Rough figures, taken from calculations and perturbed at random

With approximate hybrid DFT (HSE06), we obtain for the niobium–hydrogen complex (Nb<sub>W</sub>–H<sub>i</sub>) in 2H-Se<sub>2</sub>W (P6<sub>3</sub>/mmc) a complex binding energy for Fermi energy at the valence band edge (positive if bound) of 0.59 eV.
With approximate hybrid DFT (HSE06), we obtain for the tungsten–yttrium complex (W<sub>Hf</sub>–Y<sub>Hf</sub>) in monoclinic HfO<sub>2</sub> (P2<sub>1</sub>/c) a charge-state transition level (0/+1) referenced to the VBM of 2.86 eV.
Calculations on the indium–vacancy complex (In<sub>Ga</sub>–V<sub>N</sub>) in GaN with approximate hybrid DFT (HSE06) yield a charge-state transition level (+1/+2) referenced to the VBM of 0.25 eV.
Calculations on Sb migration by the interstitial mechanism in Sc2O3 (Ia-3) (bixbyite, charge +1) with approximate DFT (r2SCAN) yield a three-dimensional migration energy of 3.18 eV.
With approximate hybrid DFT (HSE06), we obtain for the niobium–vacancy complex (Nb<sub>Ti</sub>–V<sub>Ti</sub>) in antiferrodistortive O<sub>3</sub>SrTi (remark: sensitive to the host's soft mode; the perfect host can distort, which the reference lacks; the host may rearrange around Nb_Ti–v_Ti(+1); Nb_Ti–v_Ti can rearrange into a lower defect) a charge-state transition level (-3/+1) referenced to the VBM of 0.96 eV.
Calculations on the arsenic–indium complex (As<sub>Si</sub>–In<sub>Si</sub>) in Si with approximate hybrid DFT (HSE06) yield a complex binding energy for Fermi energy at the valence band edge (positive if bound) of 0.87 eV.
With approximate DFT (r2SCAN), we obtain for Cl migration by the vacancy mechanism in CaF2 (Fm-3m) (fluorite-type, on F's site, paired with a vacancy of F, charge +1) a three-dimensional migration energy of 0.2 eV.
Calculations on the beryllium–vacancy complex (Be<sub>Ga</sub>–V<sub>Ga</sub>) in AsGa with approximate hybrid DFT (HSE06) (remark: Be_Ga–v_Ga can rearrange into a lower defect; v_Ga can rearrange into a lower defect) yield a complex binding energy for (Be<sub>Ga</sub>–V<sub>Ga</sub>)<sup>-1</sup> from Be<sub>Ga</sub><sup>-1</sup> + V<sub>Ga</sub><sup>0</sup> (positive if bound) of 0.17 eV.
Calculations on the carbon–oxygen complex (C<sub>N</sub>–O<sub>N</sub>) in AlN with approximate hybrid DFT (HSE06) yield a complex binding energy for (C<sub>N</sub>–O<sub>N</sub>)<sup>0</sup> from C<sub>N</sub><sup>-1</sup> + O<sub>N</sub><sup>+1</sup> (positive if bound) of 0.82 eV.
Calculations on the phosphorus–vacancy complex (P<sub>Si</sub>–V<sub>Si</sub>) in zircon (O<sub>4</sub>SiZr) with approximate hybrid DFT (HSE06) (remark: P_Si–v_Si can rearrange into a lower defect) yield a charge-state transition level (-3/0) referenced to the VBM of 2.03 eV.
Calculations on the beryllium–beryllium complex (Be<sub>Ga</sub>–Be<sub>Ga</sub>) in β-Ga<sub>2</sub>O<sub>3</sub> (C2/m) with approximate hybrid DFT (HSE06) yield a complex binding energy for (Be<sub>Ga</sub>–Be<sub>Ga</sub>)<sup>-1</sup> from Be<sub>Ga</sub><sup>-1</sup> + Be<sub>Ga</sub><sup>0</sup> (positive if bound) of 0.07 eV.
With approximate hybrid DFT (HSE06), we obtain for the carbon–vacancy complex (C<sub>Si</sub>–V<sub>Si</sub>) in β-CSi (remark: C_Si–v_Si(+1) can rearrange into a lower defect; C_Si–v_Si can rearrange into a lower defect; v_Si(+1) can rearrange into a lower defect; v_Si can rearrange into a lower defect) a complex binding energy for (C<sub>Si</sub>–V<sub>Si</sub>)<sup>+1</sup> from C<sub>Si</sub><sup>0</sup> + V<sub>Si</sub><sup>+1</sup> (positive if bound) of 0.83 eV.
With approximate hybrid DFT (HSE06), we obtain for vacancy-assisted diffusion of substitutional magnesium on zinc sites in SeZn (doubly negative) a three-dimensional migration energy of 0.93 eV.
Calculations on the oxygen self-interstitial (O<sub>i</sub>) in alpha-quartz O<sub>2</sub>Si (P3<sub>2</sub>21) with approximate hybrid DFT (HSE06) yield a charge-state transition level (0/+1) referenced to the VBM of 0.98 eV.
With approximate hybrid DFT (HSE06), we obtain for the nitrogen–phosphorus complex (N<sub>C</sub>–P<sub>C</sub>) in cubic diamond (C) a complex binding energy for Fermi energy at the valence band edge (positive if bound) of -0.6 eV.
Calculations on Y on Al's site next to a vacancy of O in α-Al2O3 (R-3c) with approximate hybrid DFT (HSE06) yield a complex binding energy for (Y<sub>Al</sub>–V<sub>O</sub>)<sup>-2</sup> from Y<sub>Al</sub><sup>0</sup> + V<sub>O</sub><sup>-2</sup> (positive if bound) of 1.64 eV.
With approximate hybrid DFT (HSE06), we obtain for the lanthanum–tantalum complex (La<sub>Zr</sub>–Ta<sub>Hf</sub>) in ordered Hf<sub>0.5</sub>Zr<sub>0.5</sub>O<sub>2</sub> (Pc) (ordered alloy phase) (remark: the host may rearrange around La_Zr–Ta_Hf(+2); the host may rearrange around La_Zr(+1)) a complex binding energy for (La<sub>Zr</sub>–Ta<sub>Hf</sub>)<sup>+2</sup> from La<sub>Zr</sub><sup>+1</sup> + Ta<sub>Hf</sub><sup>+1</sup> (positive if bound) of -0.07 eV.
With approximate hybrid DFT (HSE06), we obtain for the molybdenum–tin complex (Mo<sub>In</sub>–Sn<sub>In</sub>) in cubic In<sub>2</sub>O<sub>3</sub> a complex binding energy for (Mo<sub>In</sub>–Sn<sub>In</sub>)<sup>+4</sup> from Mo<sub>In</sub><sup>+3</sup> + Sn<sub>In</sub><sup>+1</sup> (positive if bound) of -0.8 eV.
With approximate hybrid DFT (HSE06), we obtain for the gallium–hydrogen complex (Ga<sub>Cd</sub>–H<sub>i</sub>) in CdTe a charge-state transition level (0/+2) referenced to the VBM of 1.22 eV.
With approximate DFT (r2SCAN), we obtain for interstitial tantalum (Ta<sub>i</sub>) diffusion in rhombohedral FOY (net charge +5) (remark: In r2SCAN a form with the displaced host atom further from the guest, or the host further rearranged, lies up to 0.3 eV below the lowest compact form; In r2SCAN the search met a form with two or more host atoms on other elements' sites, 3.6 eV under the path's top; The r2SCAN search in 96 sites also met a path whose top is at only about 2.0 eV) a migration energy for two-dimensional diffusion in the (0 0 1) plane of 3.24 eV.
With approximate DFT (r2SCAN), we obtain for interstitial silver (Ag<sub>i</sub>) diffusion in zinc blende BN (singly positive) a three-dimensional migration energy of 1.73 eV.
Calculations on the fluorine–vacancy complex (F<sub>S</sub>–V<sub>Mo</sub>) in 2H-MoS<sub>2</sub> with approximate hybrid DFT (HSE06) yield a charge-state transition level (-1/0) referenced to the VBM of 0.45 eV.
With approximate hybrid DFT (HSE06), we obtain for titanium incorporated on the tungsten sublattice (Ti<sub>W</sub>) in 2H-S<sub>2</sub>W a charge-state transition level (-1/0) referenced to the VBM of 0.12 eV.
With approximate hybrid DFT (HSE06), we obtain for the germanium–vacancy complex (Ge<sub>Y</sub>–V<sub>O</sub>) in C-type O<sub>3</sub>Y<sub>2</sub> a charge-state transition level (-2/-1) under the CBM of 1.32 eV.
With approximate hybrid DFT (HSE06), we obtain for B on Si's site next to a vacancy of N in β-Si3N4 (P63/m) (remark: B_Si–v_N(-2) has rearranged away from the named sites) a complex binding energy for (B<sub>Si</sub>–V<sub>N</sub>)<sup>-2</sup> from B<sub>Si</sub><sup>-1</sup> + V<sub>N</sub><sup>-1</sup> (positive if bound) of -0.49 eV.
Calculations on the aluminum–carbon complex (Al<sub>Zr</sub>–C<sub>O</sub>) in monoclinic O<sub>2</sub>Zr (P2<sub>1</sub>/c) with approximate hybrid DFT (HSE06) (remark: the host may rearrange around C_O(+4)) yield a complex binding energy for (Al<sub>Zr</sub>–C<sub>O</sub>)<sup>+3</sup> from Al<sub>Zr</sub><sup>-1</sup> + C<sub>O</sub><sup>+4</sup> (positive if bound) of 2.89 eV.
Calculations on the scandium–titanium complex (Sc<sub>Mg</sub>–Ti<sub>Mg</sub>) in MgO with approximate hybrid DFT (HSE06) yield a charge-state transition level (+1/+2) referenced to the VBM of 4.35 eV.